orthorhombic Mn-Nb-W compound Mn₃Nb₂W₄ (space group No. 42), (130)-oriented surface
functional: ML-r²SCAN+rVV10
work function: 4.21 eV

tetragonal Mg₂TeSe (space group No. 122), (110)-oriented surface, from the bulk band edges
functional: ML-r²SCAN+rVV10
ionization energy: 6.23 eV

melt-quenched amorphous Ge₀.₂₂Se₀.₄S₀.₃₈
functional: ML-r²SCAN+rVV10
remark: a learned potential made the glass
density: 3.35 g/cm³

tetragonal Ac₃Ir₂Cu₂Si₄ (actinium iridium copper silicide) (space group No. 134)
functional: ML-DFT-r2SCAN
shear modulus: 53 GPa

orthorhombic InCuH₆C₉N₃ (space group No. 29)
functional: ML-r²SCAN and r²SCAN+rVV10
static permittivity: 4.35

monoclinic K₃AuO₃ (potassium gold oxide) (space group No. 4)
functional: ML-DFT-r2SCAN
mean electron mass: 4.0 m_e

Fe(110) deposited on OsO₂(110)
functional: ML-r²SCAN+rVV10
remark: this method failed a lab check
work of separation: 3.38 J/m²

monoclinic Ru₄Si₃ (ruthenium silicide) (space group No. 12)
functional: ML-DFT-r2SCAN
bulk modulus: 261 GPa

rhombohedral LiTe₈Mo₆O₆ (space group No. 160)
functional: ML-r²SCAN+rVV10
energy of formation: -1.08 eV/atom

Cu(111) deposited on CdF₂(110)
functional: ML-r²SCAN+rVV10 with HSE06 band edges
electron barrier: 0.92 eV

rhombohedral GdGe₂₆Si₂₆Bi (space group No. 160), (112̄0)-oriented surface
functional: an ML model of the study of adsorption in HSE06+D4 (starting from r²SCAN's structures)
adsorption energy of H by HSE06+D4: -0.69 eV

Ba6Ga3Bi6O19 (space group P-1)
functional: ML-DFT-r2SCAN
static permittivity: 22.9

melt-quenched amorphous W₀.₃₈Si₀.₆₂
functional: ML-DFT-r2SCAN
remark: a learned potential made the glass
density: 10.13 g/cm³

monolayer ZrS2 on PtTe
functional: ML-r²SCAN+rVV10 with HSE06 band edges
remark: this method failed a lab check
electron barrier: 0.29 eV

rhombohedral FePdI₆ (iron palladium iodide) (space group No. 148)
functional: ML-r²SCAN+U
hole mass: 1.39 m_e

interface between amorphous P₀.₇Si₀.₃O₁.₆₅ and SiGe
functional: ML-r²SCAN with hybrid band edges
remark: a learned potential made the glass; this method failed a lab check
electron barrier: 4.06 eV

amorphous Ge49Te51
functional: ML-DFT-HSE06
remark: a learned potential made the glass
predicted gap without tail states: 1.26 eV

tetragonal La-Fe-Ni compound LaFe₄Ni₈ (space group No. 139), (100)-oriented surface
functional: ML-RPBE
adsorption energy of O by RPBE: -1.08 eV

GaSb₀.₀₆₂₅As₀.₉₃₇₅/GaSb₀.₃₇₅As₀.₆₂₅ heterojunction grown on Ge(110)
functional: ML-HSE06 + SOC
remark: this method failed a lab check
hole barrier from the first layer into the second: -0.45 eV

hexagonal Yb-Ni-In compound YbNiIn (space group No. 189)
functional: ML-DFT-r2SCAN
bulk modulus: 79 GPa

melt-quenched amorphous Si₀.₅₉Y₀.₂₂Zr₀.₁₉O₁.₈₉
functional: an ML model of a learned potential
density: 3.43 g/cm³

melt-quenched amorphous Ge₀.₄₈Si₀.₀₆Sb₀.₁₂Te₀.₃₄
functional: an ML model of a learned potential
density: 5.20 g/cm³

InP₀.₄₃₇₅As₀.₅₆₂₅/Al₀.₆₂₅In₀.₃₇₅As heterojunction grown on GaAs(001)
functional: ML-HSE06 + SOC
remark: this method failed a lab check
hole barrier from the first layer into the second: 0.27 eV

rhombohedral SrCa₈Sb₆ (strontium calcium antimonide) (space group No. 148)
functional: ML-DFT-r2SCAN
shear modulus: 16.7 GPa

monoclinic Ag₂ZnHfO₄ (silver zinc hafnium oxide) (space group No. 7), Ag_Zn + Zn_Ag antisite pair, charge: 0
functional: ML-DFT-r2SCAN
energy to exchange two nearby atoms: 1.07 eV

melt-quenched amorphous SiLaAlOxNy (Si:La:Al = 87:8:5, O:N = 91:9)
functional: ML-DFT-r2SCAN
remark: a learned potential made the glass
formation energy: -2.78 eV/atom

orthorhombic Ti-Ru-Ir-Al compound TiRuIrAl (space group No. 51)
functional: ML-DFT-r2SCAN
predicted band gap: 0.00 eV

ZnV₂O₆(001) with a Sn(110) overlayer
functional: ML-r²SCAN+rVV10
remark: this method failed a lab check
work of separation: 0.57 J/m²

orthorhombic Ba₂CaPd₃O₆ (barium calcium palladium oxide) (space group No. 69), neutral Ba vacancy (V_Ba), Ba-rich
functional: ML-DFT-r2SCAN
defect formation energy: 6.95 eV

AgInTeSe (space group Cc), F on Te's site
functional: ML-r²SCAN+rVV10 with HSE06 band edges
remark: further charges may be stable
transition level above valence band (+1/0): 0.90 eV

hexagonal Ti₅MgB₈ (titanium magnesium boride) (space group No. 187)
functional: ML-DFT-r2SCAN
phonon-limited resistivity at 300 K: 15.3 μΩ cm

tetragonal Cu₃Ge₂Nb₂O₁₂ (space group No. 127)
functional: ML-r²SCAN+U
bulk modulus: 208 GPa